| compound | space group | functional | rms band velocity at the Fermi level [×10⁵ m/s] |
|---|---|---|---|
| Cu4Ir | Imma | ML-r2SCAN | 5.0 |
| Zn3Ti2Ce | P6/mmm | ML-r2SCAN | 2.1 |
| Ga6ZrTb2 | Fm-3m | ML-r2SCAN | 6.7 |
| SrAgBa | P4/nmm | ML-r²SCAN+rVV10 | 4.0 |
| Zr8C4N3 | C2/m | ML-r2SCAN | 5.5 |
| MnLa4Sr2K2Sb8S2 | P1 | ML-r2SCAN | 3.3 |
| Ca2Pb5Sb5F | Cmcm | ML-r²SCAN+rVV10 | 6.2 |
| Al4Sn3AgY2 | R-3 | ML-r2SCAN | 6.5 |
| CuPt2Ni3 | Cmmm | ML-r2SCAN | 3.8 |
| Ni3GdSr2Ba3O12 | I4mm | ML-r²SCAN+U | 3.0 |
| Al5Co2Zr4 | P2/m | ML-r2SCAN | 3.5 |
| AlAu6Ba | R-3m | ML-r2SCAN | 8 |
| Pt4Pd7Ca2 | Pmn21 | ML-r2SCAN | 3.0 |
| RhRuInP2 | I-4m2 | ML-r2SCAN | 5.2 |
| PdCrSe4 | C2/m | ML-r²SCAN+rVV10 | 4.3 |
| AuCuPd2 | R3m | ML-r2SCAN | 5.8 |